# Predictions of a model fitted to DFT for real and hypothetical materials

We ran ML-HSE06 with spin–orbit coupling on the junction between InP and AlAs on a (110) InP substrate (remark: this method failed a lab check) and found that its electron barrier from the first layer into the second is 0.44 eV.
We ran ML-DFT (r2SCAN) on a neutral Ir vacancy in Cr2CoIr5 (Amm2) (Ir-rich) and found that its defect formation energy is 2.27 eV.
We ran ML-r2SCAN+rVV10 on Al$_3$Sc(111) in contact with S-terminated 211 MAX-structured Ti$_2$SC(0001) (remark: this method failed a lab check) and found that its work of separation is 1.92 J/m².
When Cu$_2$SnO$_4$ (copper tin oxide) (Pmmn) is calculated with ML-r2SCAN+U, the energy of formation is -1.17 eV/atom.